Machine-learning estimates, not calculations

- Fm-3m HgF2(111) on P63/mmc MoTe2(0001): ML-predicted r2SCAN+rVV10 work of separation 0.5 J m⁻²
- δ-NbN(100) on CaCu5-type YCo5(10-10): ML-predicted r2SCAN+rVV10 work of separation 3.2 J m⁻²
- Fm-3m TiN(100) on P42/mnm CoF2(110): ML-predicted r2SCAN+rVV10 (remark: this method failed a lab check: work of separation) work of separation 1.3 J m⁻²
- pyroxene-type BiGaO3(010) on ε-GaSe(0001): ML-predicted r2SCAN+rVV10 work of separation 0.2 J m⁻²